Machine-learning estimates, not calculations

Fm-3m Mg2Si(111) on F-43m BP(110) by ML-predicted r2SCAN+rVV10 -> work of separation W_sep 0.86 J/m²
RuO2(110) [P42/mnm]/CoSn(0001) [P6/mmm] by ML-predicted r2SCAN+rVV10 -> work of separation W_sep 2.4 J/m²
WP2(010) [Cmc21]/Pt2B(0001) [P63/mmc] by ML-predicted r2SCAN+rVV10 -> work of separation W_sep 2.37 J/m²
Ti3InN(100) [Pm-3m]/CuTe(001) [Pmmn] by ML-predicted r2SCAN+rVV10 -> work of separation W_sep 1.76 J/m²
RbHoS2(10-14) [R-3m]/InSb(111)A [F-43m] by ML-predicted r2SCAN+rVV10 -> work of separation W_sep 0.6 J/m²
Ca2V2O7(100) [P-1]/CdAs2O6(10-10) [P-31m] by ML-predicted r2SCAN+rVV10 -> work of separation W_sep 0.83 J/m²
Pm-3m Fe4N(110) on Im-3m Mo(100) by ML-predicted r2SCAN+rVV10 -> work of separation W_sep 4.62 J/m²
Fd-3m ZrMo2(111) on P63/mmc Ti2GaN(0001) by ML-predicted r2SCAN+rVV10 -> work of separation W_sep 5.79 J/m²
Pnma CaSnO3(010) on P4/nmm AgLaOS(001) by ML-predicted r2SCAN+rVV10 -> work of separation W_sep 1.59 J/m²
YSi2(001) [I41/amd]/CoB(110) [Pnma] by ML-predicted r2SCAN+rVV10 -> work of separation W_sep 3.64 J/m²
TaN(10-10) [P-6m2]/TaRu(101) [P4/mmm] by ML-predicted r2SCAN+rVV10 -> work of separation W_sep 3.27 J/m²
Fm-3m Pd(110) on Pm-3m CuAu3(111) by ML-predicted r2SCAN+rVV10 -> work of separation W_sep 2.95 J/m²
AuSn(10-10) [P63/mmc]/CrN(100) [Fm-3m] by ML-predicted r2SCAN+rVV10 (remark: this method failed a lab check: work of separation) -> work of separation W_sep 1.07 J/m²
P42/mnm Ti2N(110) on P-3m1 MgBe2N2(0001) by ML-predicted r2SCAN+rVV10 (remark: this method failed a lab check: work of separation) -> work of separation W_sep 1.55 J/m²
Fe3Si(110) [Fm-3m]/AlN(0001)B [P63mc] by ML-predicted r2SCAN+rVV10 (remark: this method failed a lab check: work of separation) -> work of separation W_sep 2.22 J/m²
Ag(110) [Fm-3m]/BiSe2(10-1) [C2/m] by ML-predicted r2SCAN+rVV10 (remark: this method failed a lab check: work of separation) -> work of separation W_sep 1.21 J/m²
Cu3Au(110) [Pm-3m]/TiIr3(100) [Pm-3m] by ML-predicted r2SCAN+rVV10 -> work of separation W_sep 4.35 J/m²
GeTe(100) [Fm-3m]/Cs2O(10-14) [R-3m] by ML-predicted r2SCAN+rVV10 -> work of separation W_sep 0.45 J/m²
MoGe2(101) [Pnma]/V3Sn(100) [Pm-3n] by ML-predicted r2SCAN+rVV10 -> work of separation W_sep 3.61 J/m²
Li(110)/SiO2(0001) (quartz structure) by ML-predicted r2SCAN+rVV10 (remark: this method failed a lab check: a work of adhesion's change between two substrates) -> work of separation W_sep 0.49 J/m²
Ca2Ge(100) [Pnma]/Al4C3(0001) [R-3m] by ML-predicted r2SCAN+rVV10 -> work of separation W_sep 0.73 J/m²
Sr4P2O(101) [I4/mmm]/BaS3(100) [P-421m] by ML-predicted r2SCAN+rVV10 -> work of separation W_sep 0.92 J/m²
Fm-3m TiC(100) on Pnnm CaBr2(010) by ML-predicted r2SCAN+rVV10 (remark: this method failed a lab check: work of separation) -> work of separation W_sep 0.29 J/m²
V2C(110) [Pbcn]/MgPd(110) [Pm-3m] by ML-predicted r2SCAN+rVV10 -> work of separation W_sep 3.05 J/m²
ScF3(110) [Pm-3m]/BaTiO3(210) [P4mm] by ML-predicted r2SCAN+rVV10 -> work of separation W_sep 1.32 J/m²
Rh(111) [Fm-3m]/CaF2(111) [Fm-3m] by ML-predicted r2SCAN+rVV10 (remark: this method failed a lab check: work of separation) -> work of separation W_sep 0.5 J/m²
I4/m Ti5Te4(100) on P63/mmc InGaO3(0001) by ML-predicted r2SCAN+rVV10 (remark: this method failed a lab check: work of separation) -> work of separation W_sep 0.94 J/m²
Tl(0001)/YF3(111) (β-YF3 type) by ML-predicted r2SCAN+rVV10 (remark: this method failed a lab check: a work of adhesion's change between two substrates) -> work of separation W_sep 0.37 J/m²
Ir2P(110) [Fm-3m]/K2Se(110) [Fm-3m] by ML-predicted r2SCAN+rVV10 (remark: this method failed a lab check: work of separation) -> work of separation W_sep 1.03 J/m²
Hf2S(0001) [P63/mmc]/LaInO3(110) [Pnma] by ML-predicted r2SCAN+rVV10 (remark: this method failed a lab check: work of separation) -> work of separation W_sep 3.71 J/m²
La(001)/Ta-terminated TaB2(0001) (aluminium diboride type) by ML-predicted r2SCAN+rVV10 (remark: this method has passed no lab check, and failed one on pairs that react) -> work of separation W_sep 2.87 J/m²
Cr3C2(001) [Pnma]/ZrGe2(001) [Cmcm] by ML-predicted r2SCAN+rVV10 -> work of separation W_sep 3.29 J/m²